Output of a DFT surrogate for known or invented materials (not calculations).

We ran ML-r²SCAN on the AlGaN2(000-1)–Ni3Ga interface and found that its interface energy is 2.0 J/m².
We ran ML-r2SCAN+rVV10 on CaLa4Y3S8 (01-15) (R-3m) and found that its surface energy is 0.9 J/m².
We ran ML-r²SCAN on Y3GaS6 (1 3 1) (Cmc21) (from the bulk band edges) and found that its IP is 6.1 eV.
We ran ML-r2SCAN with HSE06's shift on amorphous B2O3-Nb2O5-HfO2 (34.7 mol% HfO2 and 25.6 mol% Nb2O5, balance B2O3) (remark: a learned potential made the glass; this method failed a lab check) and found that its estimated band gap energy by the Tauc method is 4.5 eV.
When HfTa2O3 (P4/mmm) is calculated with ML-r2SCAN+U, the modulus of elasticity in shear is 160 GPa.
When Sc3HfAl4 (Imm2) is calculated with ML-r²SCAN, the direction-averaged coefficient of linear thermal expansion (CLTE) at 300 K is 10 10⁻⁶/K.
We ran ML-r²SCAN on BeSc2SiN4 (Pc) and found that its electronic dielectric permittivity ε_el (r2SCAN meta-GGA) is 5.7.
When Fr4Hg3Zn3Ge2Se12 (C2/c) is calculated with ML-HSE06, the estimated band gap E_g is 2.0 eV.
We ran ML-HSE06 on amorphous Se79As11Sb10 (remark: a learned potential made the glass) and found that its estimated E_g (without band tails) is 1.8 eV.
We ran ML-r2SCAN+rVV10 with HSE06 band edges on the Al2O3(100) (β-gallia type)/Rh(001) interface and found that its n-type Schottky barrier height is 2.9 eV.
We ran ML-HSE06+SOC on a CdSe0.1875S0.8125/Al0.25In0.75P heterostructure grown on GaAs0.3125Sb0.6875(001) (remark: this method failed a lab check) and found that its conduction-band edge of the second layer above that of the first layer is 0.5 eV.
We ran ML-r2SCAN+rVV10 with HSE06 band edges on tetragonal BaTiO3(110) covered by orthorhombic GeF2(101) and found that its valence-band edge of the film above that of the substrate is 0.5 eV.